orthorhombic BaB4S7 (Pmn21), Li at the Ba position | ML-HSE06 (remark: further charges may be stable) | (−/0) acceptor level above the valence band 0.29 eV
Rb2LiCl3 (Pnma) | ML-r2SCAN+rVV10 (remark: without LO-TO splitting) | ω_max(Γ) 382 cm⁻¹
monoclinic TiZrSr2N4 (P2/m) | ML-r2SCAN | predicted Eg 0.35 eV
tetragonal Al2Co3Zr (P4/mmm) | ML-r2SCAN | predicted Eg 0.00 eV
monoclinic Ta2GdNaK2Sb2O11 (Cm) | ML-r2SCAN (remark: without LO-TO splitting) | ω_max(Γ) 870 cm⁻¹
monolayer MoSe2 channel with an a-ZnBaO2 dielectric | ML-r2SCAN with hybrid band edges (remark: a learned potential made the glass; this method failed a lab check) | CBO (ZnBaO2 relative to MoSe2) 2.24 eV
orthorhombic Pd3K2O4 (Fddd), absolute temperature 300 K | ML-r2SCAN | isotopically pure lattice thermal conductivity 5.4 W/mK
Li2CdGa4TeS7 (C2/c) | ML-r2SCAN | static dielectric constant κ 9.0
monoclinic V4ON (P2/m) | ML-r2SCAN | intrinsic resistivity at 300 K 39.2 micro-ohm cm
AuAsSe (Pnma) | ML-r2SCAN+rVV10 | bulk modulus K 40.3 GPa
orthorhombic CuFeTa4Te9 (Pma2), (011) slab | ML-r2SCAN | WF 4.81 eV
rhombohedral Sc8La9Ge3O10 (R-3m) | ML-r2SCAN+rVV10 | predicted Eg 0.00 eV
orthorhombic InAu2BaSe4 (I222) | ML-r2SCAN+rVV10 | predicted Eg 0.00 eV
amorphous Al-B-Ba-O-N (cation ratio Al:B:Ba = 65:24:11, N/(N+O) = 0.05) | ML-r2SCAN+rVV10 (remark: a learned potential made the glass) | mass per unit volume 3.21 g/cc
BaTiO3–LaInO3 heterointerface, strained to PrScO3 (001) | an ML model of a dielectric-dependent hybrid+SOC (remark: this method failed a lab check) | valence band step from LaInO3 to BaTiO3 0.20 eV
triclinic Al2In2MgO7 (P-1), (-111) slab | ML-RPBE | RPBE adsorption energy of S 0.42 eV
monoclinic CrSrSeO6 (C2) | ML-r2SCAN | bulk modulus K 115 GPa
cubic barium oxide (BaO) (Pm-3m) | ML-HSE06 | high-frequency dielectric constant 4.27
cubic SrCsSb (F-43m), (110) slab | ML-r2SCAN+rVV10 | valence band maximum below the vacuum level 2.98 eV
Ba0.5Sr0.5Ti0.5Ge0.5O3–NaTaO3 heterointerface, strained to BaTi0.75Ge0.25O3 (001) | an ML model of a dielectric-dependent hybrid+SOC (remark: this method failed a lab check) | valence band step from NaTaO3 to Ba0.5Sr0.5Ti0.5Ge0.5O3 0.34 eV
monoclinic TlSeZn (C2) | ML-r2SCAN+rVV10 | G 12.3 GPa
hexagonal IrZr6Sb2 (P-62m), (10-10) slab | ML-r2SCAN | WF 3.86 eV
Hf7TiMnAu7 (P4/mmm) | ML-r2SCAN+rVV10 | predicted Eg 0.00 eV
tetragonal GaMg2CuS4 (I-42m), (101) slab, from the bulk band edges | ML-HSE06 | valence band maximum below the vacuum level 6.10 eV
Pt3Sn/InP (110) | ML-r2SCAN | interface energy per unit area 0.08 J/m^2
monoclinic IrCaY2O6 (P21/c) | ML-r2SCAN (remark: without LO-TO splitting) | ω_max(Γ) 668 cm⁻¹
BaTi0.5Ge0.5O3–Ba0.5Pb0.5SnO3 heterointerface, strained to KSbO3 (001) | an ML model of a dielectric-dependent hybrid+SOC (remark: this method failed a lab check) | conduction band step from BaTi0.5Ge0.5O3 to Ba0.5Pb0.5SnO3 -1.11 eV
cubic ScCo3 (Fm-3m), (211) slab | ML-r2SCAN | WF 3.70 eV
Pm-3m PrHg(110) on Im-3m Na(110) | ML-r2SCAN+rVV10 (remark: this method failed a lab check) | work of interfacial separation 0.93 J/m^2
amorphous Te89W11 oxide | ML-r2SCAN+rVV10 (remark: a learned potential made the glass) | modulus of elasticity 47.0 GPa
KTa0.5Sb0.5O3–KNbO3 heterointerface, strained to PbSn0.5Ti0.5O3 (001) | an ML model of a dielectric-dependent hybrid+SOC (remark: this method failed a lab check) | conduction band step from KTa0.5Sb0.5O3 to KNbO3 -1.70 eV
CaBe2Ge4S3O20 (I-4) | ML-r2SCANh | formation enthalpy -1.90 eV/atom